Formula & Space group & Functional & Predicted E$_{g}$ [eV] \\
\hline
Ag3SbTe2S2 & C2 & ML-r2SCAN+rVV10 & 0.4 \\
K$_{2}$GdP$_{2}$S$_{7}$ & C2, no. 5 & ML-r2SCAN+rVV10 & 2.5 \\